These calculated values have been blurred a little, so none is exact

Hf(i) carrying total charge +4 in CaF2 (fluorite-type) was studied in approximate r2SCAN (remark: 3 of the search's elastic bands or relaxations gave no result, which could hide a lower path; In r2SCAN a form with the displaced host atom further from the guest, or the host further rearranged, lies up to 0.7 eV below the lowest compact form; The r2SCAN search in 324 sites also met a path whose top is at only about 2.3 eV), where its energy barrier for diffusion (excluding formation) (in all three dimensions) equals 2.36 eV.
K on interstitial sites, q = +1 in LaAlO3 (space group R-3c) (rhombohedral) was studied in approximate r2SCAN, where its migration energy (in all three dimensions) equals 1.4 eV.
Within approximate r2SCAN, diffusing Mn interstitials in the 0 charge state in BAs (zinc-blende, unpaired electrons: 3) is found to have an energy barrier for diffusion (excluding formation) (in all three dimensions) of 2.14 eV.
Mobile interstitial Hf with charge +4 in La2O3 (space group P-3m1) (hexagonal) was studied in approximate HSE06, where its migration barrier (within the (0 0 1) plane) equals 1.58 eV.